Surrogate-model predictions

ML-predicted r2SCAN gives interstitial Fe (Feᵢ) diffusion in Si₂N₂O [No. 36] (orthorhombic, singly positive) a migration barrier of 0.47 eV. ML-predicted r2SCAN gives the Sr–vacancy pair moving on the C sublattice in SiC [No. 186] (4H, doubly positive) a migration barrier of 5.03 eV. surrogate r2SCAN gives interstitial Ba (Baᵢ) diffusion in yttrium oxide Y₂O₃ [No. 206] (bixbyite, doubly positive) a migration barrier of 1.93 eV. estimated HSE06 predicts that the Cl–vacancy pair moving on the O sublattice in lanthanum oxide La₂O₃ [No. 164] (hexagonal, singly positive) has a migration barrier of 2.75 eV.